Estimates, from a fitted model

Columns: ML-estimated elastic constant C11 [gigapascals]; ML-estimated thermal conductivity [W/(m K)]; ML-estimated Debye temperature [kelvins]; ML-estimated melting temperature T_m [kelvin]
InMo: 238, 26, 330, 1580
Si₀.₇₄Sn₀.₂₆: 128, 29, 410, 1150
MgGaNi₂: 149, 68, 350, 1403
Pd₀.₉₆Pt₀.₀₄: 243, 65, 270, 1776
Mo₅AlO₂ (I4/mcm, No. 140): 389, 13, 400, 2002
AlFe₅B₂: 301, 13, 540, 1612